{"compound": "NaZn₄Cu₂Ge₂Pt₁₂", "space_group": "P4₂/mnm", "method": "ML-r2SCAN", "elastic shear modulus [GPa]": 62}
{"compound": "Ru₁₆ScZr₁₂Hf₃", "space_group": "P-3", "method": "ML-r2SCAN", "bulk modulus [GPa]": 197}
{"compound": "CoCuAgGeO₄", "space_group": "I-4", "system": "(110)-oriented surface", "method": "ML-r2SCAN+rVV10", "E_vac − E_VBM [eV]": 5.24}
{"compound": "Sm2BiSb", "space_group": "P63/mmc", "system": "(0001) surface", "method": "ML-r2SCAN", "work function φ [eV]": 4.50}
{"compound": "InLi₄SbO₆", "space_group": "C2", "system": "(11-1)-oriented surface, from the bulk band edges", "method": "ML-HSE06", "E_vac − E_VBM [eV]": 7.22}
{"compound": "BiNiCuSe₂S", "space_group": "P2₁2₁2₁", "method": "ML-r2SCAN", "effective mass of electrons [m_e]": 0.70}
{"compound": "amorphous gallium calcium tin indium oxide (Ga₀.₄₆Ca₀.₂₈Sn₀.₁₉In₀.₀₇O₁.₄₅₅)", "method": "ML-r2SCAN+rVV10", "remark": "a learned potential made the glass", "Young's modulus [GPa]": 101}
{"compound": "L12 VIr₃(110)/monoclinic HfO₂(10-1) stack", "method": "ML-r2SCAN+rVV10 with HSE06 band edges", "remark": "this method failed a lab check", "n-type Schottky barrier [eV]": 2.15}
{"compound": "BaInF5", "space_group": "Pmc21", "method": "ML-r2SCAN", "estimated band gap [eV]": 5.39}
{"compound": "PdTe₂/AlN(0001) Schottky junction", "method": "ML-r2SCAN with HSE06 band edges", "remark": "this method failed a lab check", "n-type Schottky barrier [eV]": 1.88}
{"compound": "BaCuSe₂O₆", "space_group": "C2/c", "method": "ML-r2SCAN and HSE06", "static dielectric constant": 7.7}
{"compound": "Fe₂WF₈", "space_group": "Cm", "method": "ML-HSE06", "estimated band gap [eV]": 1.72}
{"compound": "rhombohedral LaCuO₃(11-20)/monoclinic Bi₂Se₃O₁₀(100) stack", "method": "ML-r2SCAN+rVV10 with HSE06 band edges", "remark": "this method failed a lab check", "n-type Schottky barrier [eV]": 2.54}
{"compound": "Tm2CrAg2Mo3O16", "space_group": "P1", "method": "an ML model of an optimally tuned hybrid", "remark": "4f levels left out", "estimated band gap [eV]": 3.23}
{"compound": "ordered SrZr₀.₇₅Hf₀.₂₅O₃", "space_group": "P-1", "system": "V_Hf center, in the growth that favours it most", "method": "ML-r2SCAN with HSE06 band edges", "remark": "further charges may be stable", "formation energy for EF in the middle of the band gap [eV]": 2.65}
{"compound": "C₁₈H₁₆N₄S₂", "space_group": "P-1", "method": "ML-r2SCAN+rVV10", "effective mass of electrons [m_e]": 4.8}
{"compound": "MoReNbLiF₁₂", "space_group": "P-1", "method": "ML-r2SCAN+U and HSE06", "static dielectric constant": 5.37}
{"compound": "Ba₃Pt electrode on amorphous SiO₂", "method": "ML-r2SCAN", "remark": "a learned potential made the glass; this method failed a lab check", "WF_eff [eV]": 2.79}
{"compound": "interface of β-Al₀.₇₅Ga₁.₂₅O₃ with β-Al₁.₅In₀.₅O₃, (001) orientation, at the in-plane lattice constant of β-Ga₂O₃", "method": "an ML model of a dielectric-dependent hybrid+SOC", "remark": "this method failed a lab check", "conduction band discontinuity ΔEc (positive if higher in β-Al₁.₅In₀.₅O₃) [eV]": 0.18}
{"compound": "InAuO₂", "space_group": "R-3m", "method": "ML-r2SCAN", "remark": "without LO-TO splitting", "top zone-centre optical mode [cm^-1]": 657}
{"compound": "CoP₂O₆", "space_group": "Pbcn", "method": "ML-HSE06, on the structure from r2SCAN+U", "electronic dielectric constant": 2.78}
{"compound": "Sn₂Sr₃O₇", "space_group": "I4/mmm", "system": "V_O⁰ center, O-rich", "method": "ML-r2SCAN", "energy of formation [eV]": 4.49}
{"compound": "interface of Al₀.₅₆₂₅Ga₀.₄₃₇₅As with InAs₀.₆₈₇₅P₀.₃₁₂₅, (001) orientation, at the in-plane lattice constant of AlP₀.₆₂₅Sb₀.₃₇₅", "method": "ML-HSE06+SOC", "remark": "this method failed a lab check", "conduction band discontinuity ΔEc (positive if higher in InAs₀.₆₈₇₅P₀.₃₁₂₅) [eV]": -0.82}
{"compound": "interface of InAs with In₀.₄₃₇₅Al₀.₁₂₅Ga₀.₄₃₇₅As, (001) orientation, at the in-plane lattice constant of GaSb", "method": "ML-HSE06+SOC", "remark": "this method failed a lab check", "conduction band discontinuity ΔEc (positive if higher in In₀.₄₃₇₅Al₀.₁₂₅Ga₀.₄₃₇₅As) [eV]": 0.23}
{"compound": "Cd₄OSe₃", "space_group": "Pmm2", "system": "V_Cd⁰ center, Cd-rich", "method": "ML-r2SCAN+rVV10", "energy of formation [eV]": 3.10}
{"compound": "amorphous hafnium scandium zirconium magnesium oxide (Hf₀.₅₉Sc₀.₂₇Zr₀.₀₈Mg₀.₀₆O₁.₈₀₅)", "method": "ML-r2SCAN with HSE06's shift", "remark": "a learned potential made the glass; this method failed a lab check", "estimated Tauc band gap [eV]": 5.41}
{"compound": "interface of AlAs₀.₆₂₅Sb₀.₃₇₅ with InP, (110) orientation, at the in-plane lattice constant of GaSb", "method": "ML-HSE06+SOC", "remark": "this method failed a lab check", "conduction band discontinuity ΔEc (positive if higher in InP) [eV]": -0.78}
{"compound": "Ga₂SrS₄", "space_group": "I422", "system": "(101)-oriented surface", "method": "ML-r2SCAN+rVV10", "E_vac − E_VBM [eV]": 6.38}
{"compound": "Be₄HgTe₄S", "space_group": "R3m", "system": "(11-20)-oriented surface", "method": "ML-r2SCAN", "E_vac − E_VBM [eV]": 5.43}
{"compound": "amorphous As30Si12Se34Te24", "method": "an ML model of a learned potential", "mass density [g/cm^3]": 4.27}
{"compound": "GdHoGa2O6", "space_group": "Pmc21", "system": "(010) surface", "method": "ML-r2SCAN", "hydrogen adsorption energy calculated with the r²SCAN functional [eV]": -0.02}
{"compound": "Mo₄ThRb₄O₁₆", "space_group": "C2/c", "system": "Y_Th center", "method": "ML-r2SCAN with HSE06 band edges", "remark": "further charges may be stable", "(0/+1) charge transition level above the VBM [eV]": 1.11}